Surrogate-model predictions

1. Pd (110) on top of W$_{2}$C (010): ML-r2SCAN+rVV10 W$_{sep}$ 4.55 J m-2
2. Ti$_{3}$Ge (110) on top of CoGa (110): ML-r2SCAN+rVV10 W$_{sep}$ 3.3 J m-2
3. Ta (111) on top of AlB2-type YSi$_{2}$ (10-10): ML-r2SCAN+rVV10 W$_{sep}$ 4.06 J m-2
4. FeSi (100) on top of TiO$_{2}$ (110) [P4$_{2}$/mnm]: ML-r2SCAN+rVV10 W$_{sep}$ 1.44 J m-2
5. ZrB$_{2}$ (0001) on top of HoTl (111): ML-r2SCAN+rVV10 W$_{sep}$ 3.92 J m-2
6. I4/m Nb5Te4(110) on Fm-3m Au(100): ML-r2SCAN+rVV10 W$_{sep}$ 1.34 J m-2
7. P3121 BaZnO2(0001) on R-3c Al6Ge5(10-11): ML-r2SCAN+rVV10 W$_{sep}$ 1.69 J m-2
8. Pd$_{3}$Te$_{2}$ (010) on top of LaRh (010): ML-r2SCAN+rVV10 W$_{sep}$ 2.23 J m-2